Machine-learning estimates, not calculations

theta-Al2O3 [C2/m], Fe on Al's site next to interstitial vanadium (V, which isn't a vacancy) by estimated HSE06 hybrid DFT (remark: shallow levels aren't counted) => (2+/+) double donor level above the valence band 2.4 eV
HfZrO4 (HZO) [#7], Mg-on-Zr substitution paired with a Lu-on-Zr substitution, an ordered alloy by ML-predicted HSE06 hybrid DFT (remark: shallow levels aren't counted) => (+/0) donor level above the valence band 0.66 eV
hexagonal lanthanum oxide [#164], Sc-on-La substitution paired with a Cl-on-O substitution by ML-estimated HSE06 hybrid DFT (remark: shallow levels aren't counted) => (0/-) acceptor level above the valence band 5.05 eV
CaF2 (calcium fluoride) [#225], Mg-on-Ca substitution paired with a La-on-Ca substitution by ML-estimated HSE06 hybrid DFT (remark: shallow levels aren't counted) => (+/0) donor level above the valence band 8.72 eV
GaN (gallium nitride), Si-on-N substitution paired with a Re-on-Ga substitution by ML-estimated HSE06 hybrid DFT (remark: shallow levels aren't counted) => (+/0) donor level above the valence band 2.26 eV
zinc-blende InP [F-43m], Ag on In's site next to Ga on P's site by ML-predicted HSE06 hybrid DFT (remark: shallow levels aren't counted) => (-/2-) double acceptor level above the valence band 1.24 eV
tetragonal tin monoxide, N-on-O substitution paired with a Li-on-Sn substitution by ML-HSE06 hybrid DFT (remark: shallow levels aren't counted) => (+/0) donor level above the valence band 0.18 eV
4H-SiC [P63mc], interstitial Cr next to interstitial Si by ML-HSE06 hybrid DFT (remark: shallow levels aren't counted) => (0/-) acceptor level above the valence band 2.93 eV
ZnO (zinc oxide), S-on-O substitution paired with a Be-on-Zn substitution by ML-predicted HSE06 hybrid DFT (remark: shallow levels aren't counted) => (+/0) donor level above the valence band 0.37 eV
HfSiO4 [I41/amd], Sb on Hf's site next to interstitial C by estimated HSE06 hybrid DFT (remark: shallow levels aren't counted) => (3-/4-) transition level above the valence band 7.23 eV
cubic boron arsenide [#216], Zn-on-B substitution paired with a Ca-on-B substitution by estimated HSE06 hybrid DFT (remark: shallow levels aren't counted) => (-/2-) double acceptor level above the valence band 1.09 eV
cubic diamond (carbon), substitutional Ti atom paired with a substitutional P atom by surrogate HSE06 hybrid DFT (remark: shallow levels aren't counted) => (0/-) acceptor level above the valence band 4.07 eV
bixbyite indium oxide [#206], Na-on-In substitution paired with a Cl-on-O substitution by surrogate HSE06 hybrid DFT (remark: shallow levels aren't counted) => (0/-) acceptor level above the valence band 0.71 eV
GaP (gallium phosphide), Zr-on-Ga substitution paired with a Zn-on-Ga substitution by estimated HSE06 hybrid DFT (remark: shallow levels aren't counted) => (0/-) acceptor level above the valence band 2.15 eV
Si (silicon), Si vacancy paired with a substitutional Ge atom by ML-HSE06 hybrid DFT (remark: shallow levels aren't counted) => (-/2-) double acceptor level above the valence band 1.04 eV
InGaZnO4 (IGZO) [#10], Hf-on-In substitution paired with an As-on-O substitution, an ordered alloy by ML-estimated HSE06 hybrid DFT (remark: shallow levels aren't counted) => (4+/2+) transition level above the valence band 0.87 eV